Estimates, from a fitted model

ML-estimated atomic volume Ω [Å³]:
Sc₂Pd is 20.3
LiNiYMoO₆ is 10.91
Rb₃GaAs₂ is 35.9
Ce₀.₃Lu₀.₇V₂GdO₈ (I4₁/amd) is 13.68
Gd₂Mg₃Ta₂H₁₈O₂₀ is 8.82
Sr2ZnBrO2 is 20.1
Lu₄Sn₃O₁₂ is 12.34
aluminum monoselenide (AlSe) is 24.3
FeH₆SBr₃C₆O₂ is 15.00
NiPH4Ru5NO3 is 9.86
NaFeHg₃Au₆F₂₈ is 15.31
Pt₅Sb is 15.94
EuSbH₅LiO₇ is 9.69
Ti1.75Cr0.25CuSe4 is 20.2
Mg2Co3SnO6 is 11.58
CuCo₂Se₄ is 17.50
Cs₂Ca₂SbH₉O₁₀ is 12.08
EuCu₁.₄Ge₀.₃₅P₂ is 18.31
Cs₃AgSb₄O₈ is 22.1
Mg₃ZnV₄Ge₃O₂₀ is 12.21
SnSbS₂Cl is 25.9
B₄Ga₄Hf₇ is 15.78
Li₆AsSb (Fm3̄m) is 16.97
RbCu₂F₅ is 14.29
EuTiAgTe₄ is 29.1
strontium lutetium oxide (SrLu₂O₄) (Pnma) is 14.02
Yb₁₅Si₁₉ is 20.4
RbHfCuTe3 is 30.0
NaCe₄FeO₈ is 14.21
Li₂CdGeSe₄ is 24.3
VCrO3F6 is 13.46
PCoC₂N₃F₅ is 14.93